Machine-learning estimates, not calculations

{"formula": "TiO2-terminated cubic perovskite-structured SrTiO3(001)/Ir(001) interface", "xc": "ML-r2SCAN+rVV10", "remark": "this method failed a lab check: a work of adhesion's change between two substrates", "work of separation [J/m^2]": 1.9}
{"formula": "RuSb2(110) [Pnnm] covered by Ag2SiO3(010) [P2_12_12_1]", "xc": "ML-r2SCAN+rVV10", "work of separation [J/m^2]": 1.4}